## Al2NiRh3Sb4 (No. 115)
ML-r2SCAN meta-GGA results
colour CIELAB (L*): 73.6